Surrogate-model predictions

{"formula": "3C-SiC", "case": "nitrogen–lithium complex (N_C–Li_i)", "xc": "surrogate HSE06", "remark": "shallow levels aren't counted", "transition level above valence band (+2/0) [eV]": 2.07}
{"formula": "cubic InP", "sg": "F-43m, cubic", "case": "iron–carbon complex (Fe_In–C_i)", "xc": "surrogate HSE06", "remark": "shallow levels aren't counted", "transition level above valence band (0/-1) [eV]": 0.98}
{"formula": "cubic Y2O3", "case": "beryllium–carbon complex (Be_Y–C_Y)", "xc": "ML-HSE06", "remark": "shallow levels aren't counted", "transition level above valence band (+3/+2) [eV]": 0.32}
{"formula": "baddeleyite-type HfO2", "case": "tin–nitrogen complex (Sn_Hf–N_i)", "xc": "ML-estimated HSE06", "remark": "shallow levels aren't counted", "transition level above valence band (-1/-3) [eV]": 3.67}
{"formula": "A-La2O3", "case": "aluminum–carbon complex (Al_La–C_i)", "xc": "ML-estimated HSE06", "remark": "shallow levels aren't counted", "transition level above valence band (+4/+2) [eV]": 2.84}
{"formula": "rutile GeO2", "sg": "P4_2/mnm, tetragonal", "case": "tin–vacancy complex (Sn_Ge–v_Ge)", "xc": "estimated HSE06", "remark": "shallow levels aren't counted", "transition level above valence band (+1/0) [eV]": 0.24}
{"formula": "C", "sg": "Fd-3m", "case": "S on C's site next to interstitial Fe", "xc": "ML-predicted HSE06", "remark": "shallow levels aren't counted", "transition level above valence band (+2/+1) [eV]": 2}
{"formula": "HfZrO4 (hafnium zirconium oxide)", "sg": "Pc, monoclinic", "case": "phosphorus–yttrium complex (P_O–Y_Hf), an ordered alloy", "xc": "surrogate HSE06", "remark": "shallow levels aren't counted", "transition level above valence band (+2/0) [eV]": 2.65}
{"formula": "InGaZnO4 (indium gallium zinc oxide)", "sg": "P2/m, monoclinic", "case": "phosphorus–vacancy complex (P_Zn–v_In), an ordered alloy", "xc": "ML-estimated HSE06", "remark": "shallow levels aren't counted", "transition level above valence band (+2/+1) [eV]": 0.34}
{"formula": "beta-Ga2O3", "sg": "C2/m", "case": "interstitial C next to interstitial Co", "xc": "estimated HSE06", "remark": "shallow levels aren't counted", "transition level above valence band (+2/+1) [eV]": 2.73}
{"formula": "hexagonal GaN", "case": "carbon substituting for nitrogen complexed with an interstitial vanadium atom", "xc": "ML-predicted HSE06", "remark": "shallow levels aren't counted", "transition level above valence band (+2/+1) [eV]": 1.97}
{"formula": "sinoite (Si2N2O)", "case": "arsenic–hydrogen complex (As_N–H_i)", "xc": "ML-predicted HSE06", "remark": "shallow levels aren't counted", "transition level above valence band (+2/+1) [eV]": 0.13}
{"formula": "rhombohedral LaAlO3", "sg": "R-3c, rhombohedral", "case": "copper–tin complex (Cu_La–Sn_Al)", "xc": "ML-estimated HSE06", "remark": "shallow levels aren't counted", "transition level above valence band (+2/+1) [eV]": 0.11}
{"formula": "corundum (Al2O3)", "case": "lithium–oxygen complex (Li_Al–O_i)", "xc": "estimated HSE06", "remark": "shallow levels aren't counted", "transition level above valence band (0/-1) [eV]": 1.73}
{"formula": "rutile SnO2", "sg": "P4_2/mnm, tetragonal", "case": "aluminum–arsenic complex (Al_Sn–As_O)", "xc": "ML-predicted HSE06", "remark": "shallow levels aren't counted", "transition level above valence band (+5/+4) [eV]": 0.17}
{"formula": "zincblende GaP", "case": "sulfur–titanium complex (S_P–Ti_Ga)", "xc": "ML-HSE06", "remark": "shallow levels aren't counted", "transition level above valence band (+2/+1) [eV]": 0.32}
{"formula": "alpha-quartz SiO2", "sg": "P3221", "case": "F on O's site next to interstitial Be", "xc": "ML-predicted HSE06", "remark": "shallow levels aren't counted", "transition level above valence band (+3/+1) [eV]": 2.37}
{"formula": "wurtzite ZnO", "sg": "P6_3mc, hexagonal", "case": "arsenic–yttrium complex (As_O–Y_Zn)", "xc": "estimated HSE06", "remark": "shallow levels aren't counted", "transition level above valence band (+2/+1) [eV]": 0.51}
{"formula": "wurtzite AlN", "sg": "P6_3mc, hexagonal", "case": "boron–tungsten complex (B_Al–W_Al)", "xc": "ML-estimated HSE06", "remark": "shallow levels aren't counted", "transition level above valence band (+1/0) [eV]": 3.91}
{"formula": "beta-Si3N4", "sg": "P63/m", "case": "S on N's site next to a vacancy of Si", "xc": "ML-predicted HSE06", "remark": "shallow levels aren't counted", "transition level above valence band (+2/+1) [eV]": 0.11}
{"formula": "Si-I", "case": "palladium–tellurium complex (Pd_Si–Te_Si)", "xc": "ML-estimated HSE06", "remark": "shallow levels aren't counted", "transition level above valence band (+1/0) [eV]": 0.69}
{"formula": "bixbyite In2O3", "sg": "Ia-3", "case": "Si on O's site next to a vacancy of O", "xc": "surrogate HSE06", "remark": "shallow levels aren't counted", "transition level above valence band (+1/0) [eV]": 2.5}
{"formula": "2H-MoS2", "sg": "P6_3/mmc, hexagonal", "case": "copper–hydrogen complex (Cu_i–H_i)", "xc": "ML-estimated HSE06", "remark": "shallow levels aren't counted", "transition level above valence band (+2/0) [eV]": 0.32}
{"formula": "zincblende GaAs", "sg": "F-43m, cubic", "case": "gallium–chlorine complex (Ga_As–Cl_i)", "xc": "ML-predicted HSE06", "remark": "shallow levels aren't counted", "transition level above valence band (0/-1) [eV]": 0.5}
{"formula": "C-type Sc2O3", "case": "aluminum–chlorine complex (Al_Sc–Cl_O)", "xc": "ML-predicted HSE06", "remark": "shallow levels aren't counted", "transition level above valence band (+1/0) [eV]": 5.18}
{"formula": "hafnon (HfSiO4)", "case": "carbon–titanium complex (C_Hf–Ti_Si)", "xc": "estimated HSE06", "remark": "shallow levels aren't counted", "transition level above valence band (+3/+2) [eV]": 0.09}
{"formula": "h-boron nitride", "case": "boron-on-nitrogen antisite defect neighboring a zinc dopant on a boron site", "xc": "ML-estimated HSE06", "remark": "shallow levels aren't counted", "transition level above valence band (-2/-3) [eV]": 5.2}
{"formula": "rutile (TiO2)", "case": "vacancy–lithium complex (v_Ti–Li_i)", "xc": "estimated HSE06", "remark": "shallow levels aren't counted", "transition level above valence band (+1/-3) [eV]": 1.01}